These calculated values have been blurred a little, so none is exact

compound, space group, case, functional, remark, charge transition level (+1/0) below the conduction band minimum [eV]
monoclinic HfO2, P21/c, 1NN complex of one Y atom in place of a host Hf atom with F at an interstitial site, approximate HSE06, Y_Hf–F_i(+1) can rearrange into a lower defect; Y_Hf–F_i(+1) is lower with its parts further apart; the host may rearrange around Y_Hf–F_i(+1); a lower state of Y_Hf–F_i(+1) may be missing; Y_Hf–F_i(0) can rearrange into a lower defect; the host may rearrange around Y_Hf–F_i(0); Y_Hf–F_i can rearrange into a lower defect, 5.55